formula & method & grain-boundary segregation free energy ΔG$_{seg}$ [eV] \\
\hline
cadmium in aluminum at 550 K & ML-r2SCAN & -0.38 \\